Estimates, from a fitted model

Input parameters for YGePt: ML-estimated Debye temperature = 257 K
Input parameters for Mg1 Ni1 S2: ML-estimated Debye temperature = 389 K